LaGa2(10-12) [P6/mmm] deposited on BaTe2(112) [I4/mcm] / ML-r2SCAN+rVV10 (remark: this method failed a lab check) / work of separation: 1.61 J m⁻²